Approximate values from a learned model for possibly hypothetical materials:

InxGa1−xAs (x = 0.25)/InxGa1−xAs (x = 0.625) heterostructure, coherently strained to (001)-oriented GaP0.5Sb0.5 / ML-HSE06 with spin–orbit coupling (remark: this method failed a lab check) / conduction band offset ΔE_c (positive if lower in the first layer): -0.2 eV
Pt4Ge8P [Pnnm] / ML-r²SCAN / estimated E_gap: 0.0 eV
InxAl1−xAs (x = 0.0625)/Hg0.5Zn0.5Se0.6875Te0.3125 heterostructure, coherently strained to (110)-oriented InAs0.625P0.375 / ML-HSE06 with spin–orbit coupling (remark: this method failed a lab check) / valence band offset ΔE_v (positive if lower in the second layer): 0.0 eV
non-crystalline Al–Si–Ta–O (15.9 at.% Al, 10 at.% Si, 8.6 at.% Ta and 65.5 at.% O) / an ML model of a learned potential / ρ: 3.9 g/cm3